Machine-learning estimates (not simulated directly)

ML-r2SCAN run on Ga3MnLa [I-4m2] finished: universal elastic anisotropy (A_U) = 0.174
ML-r2SCAN+rVV10 run on ordered Y2Sn0.5Si0.5Se [I-4m2] finished: universal elastic anisotropy (A_U) = 0.85
ML-r2SCAN+rVV10 run on C6H4BTe3N2Se [P-1] finished: universal elastic anisotropy (A_U) = 6.0
ML-r2SCAN run on ErAgSn [P63mc] finished: universal elastic anisotropy (A_U) = 0.174
ML-r2SCAN+rVV10 run on Ge2RhTe6 [P-62m] finished: universal elastic anisotropy (A_U) = 1.48
ML-r2SCAN run on TlCdLa [P63/mmc] finished: universal elastic anisotropy (A_U) = 0.39
ML-r2SCAN+rVV10 run on Cu2AlCsSe2 [C2/m] finished: universal elastic anisotropy (A_U) = 4.2
ML-r2SCAN run on Y8MnSi2Pd10 [P-1] finished: universal elastic anisotropy (A_U) = 0.42